ML-DFT-r2SCAN gives Ba2SrW2SO12 (Cm) (remark: without LO-TO splitting) a top zone-centre optical mode of 1047 1/cm.